Estimates for ideal, clean interfaces

- I4/mmm VNi3(101) on I4122 CdAs2(100): ML-estimated r2SCAN+rVV10 (remark: this method failed a lab check: work of separation) work of separation W_sep 3.36 J/m2
- Pm-3n Nb3Sn(111) deposited on P3_121 IrGe4(10-10): ML-estimated r2SCAN+rVV10 work of separation W_sep 3.38 J/m2
- Pt(001) on top of X2 oxyorthosilicate-structured Y2SiO5(−111): ML-estimated r2SCAN+rVV10 (remark: this method failed a lab check: a work of adhesion's change between two substrates) work of separation W_sep 1.56 J/m2
- P6_3/mmc RhTe(10-10) deposited on Pm-3m HoRh(110): ML-estimated r2SCAN+rVV10 work of separation W_sep 2.23 J/m2
- Ca(001) on top of TaN(001) (rock salt type): ML-estimated r2SCAN+rVV10 (remark: this method has passed no lab check, and failed one on pairs that react) work of separation W_sep 1.46 J/m2
- Pmmn Ag3Sn(001) deposited on Pmmm KAuO2(011): ML-estimated r2SCAN+rVV10 (remark: this method failed a lab check: work of separation) work of separation W_sep 0.7 J/m2
- P-6m2 TaN(11-20) deposited on P4_2/mmc PtS(110): ML-estimated r2SCAN+rVV10 (remark: this method failed a lab check: work of separation) work of separation W_sep 2.73 J/m2
- P6_3/mmc Cr2AlC(0001) deposited on Fm-3m ZrC(100): ML-estimated r2SCAN+rVV10 work of separation W_sep 3.67 J/m2
- Fm-3m PrH2(111) deposited on I4/mmm In(110): ML-estimated r2SCAN+rVV10 work of separation W_sep 1.2 J/m2
- Fm-3m CoSi2(110) on Pm-3m SrMnO3(110): ML-estimated r2SCAN+rVV10 (remark: this method failed a lab check: work of separation) work of separation W_sep 2.37 J/m2
- I4/mmm ZrAl3(101) on P21/c ZnAs2(010): ML-estimated r2SCAN+rVV10 (remark: this method failed a lab check: work of separation) work of separation W_sep 1.92 J/m2
- F-43m GaAs(111)A deposited on R-3m Ba2PCl(0001): ML-estimated r2SCAN+rVV10 work of separation W_sep 0.6 J/m2
- I4/mmm TaNi2(001) deposited on Pnma Nb2C(011): ML-estimated r2SCAN+rVV10 work of separation W_sep 3.86 J/m2
- R-3m Bi3Se4(0001) deposited on Fm-3m CaF2(111): ML-estimated r2SCAN+rVV10 (remark: this method failed a lab check: work of separation) work of separation W_sep 0.21 J/m2
- Pnma PtSi(100) on Ibam SiSe2(010): ML-estimated r2SCAN+rVV10 (remark: this method failed a lab check: work of separation) work of separation W_sep 0.45 J/m2
- Pm-3m Sr3SnO(110) deposited on Pm-3m BaSnO3(110): ML-estimated r2SCAN+rVV10 (remark: this method failed a lab check: work of separation) work of separation W_sep 1.5 J/m2
- P-3m1 ZrTe2(0001) on R-3m Bi(0001): ML-estimated r2SCAN+rVV10 work of separation W_sep 0.37 J/m2
- I-4 Zr3Te(110) deposited on I4_1/a BaWO4(001): ML-estimated r2SCAN+rVV10 (remark: this method failed a lab check: work of separation) work of separation W_sep 1.39 J/m2
- Fm-3m Be2C(111) deposited on P6_3mc GaN(10-10): ML-estimated r2SCAN+rVV10 work of separation W_sep 2.64 J/m2
- F-43m InP(100) deposited on P4/nmm AgLaOS(001): ML-estimated r2SCAN+rVV10 work of separation W_sep 1.87 J/m2
- I4/mcm Cr5B3(001) on Fm-3m SrO(100): ML-estimated r2SCAN+rVV10 (remark: this method failed a lab check: work of separation) work of separation W_sep 1.65 J/m2
- Pm-3m CoGa(111) deposited on P6_3/mmc Hf2S(0001): ML-estimated r2SCAN+rVV10 work of separation W_sep 4.83 J/m2
- Pnma Cd2GeAs4(001) deposited on P6_3mc AlN(11-20): ML-estimated r2SCAN+rVV10 work of separation W_sep 0.73 J/m2
- Fm-3m HoTe(100) deposited on Fm-3m BaS(100): ML-estimated r2SCAN+rVV10 (remark: this method failed a lab check: work of separation) work of separation W_sep 0.82 J/m2